Estimates from a network trained on simulations (not simulated directly).

Q: What does an ML model of a dielectric-dependent hybrid with spin–orbit coupling give for BiScO3/PbHfO3 (substrate: PbZrO3(001)) (remark: this method failed a lab check)?
A: The VBM of BiScO3 relative to PbHfO3 is -0.2 eV.